Machine-learning estimates, not calculations

Ce(111) on TaB(111) (CrB structure) was studied in estimated r²SCAN+rVV10 (remark: this method has passed no lab check, and failed one on pairs that react), where its work of separation equals 3.6 J/m².